Q: What does ML-r2SCAN meta-GGA give for SrBiO(PO4) (space group P-1)?
A: The hole-polaron binding energy E_b is 262 meV.